Estimates from a network trained on simulations for possibly hypothetical materials (not first-principles results):

KSbO3/SrSnO3 on BaSn0.25Ti0.75O3(001); an ML model of a dielectric-dependent hybrid with spin–orbit coupling (remark: this method failed a lab check); E$_{c}$(second layer) - E$_{c}$(first layer): 2.79 eV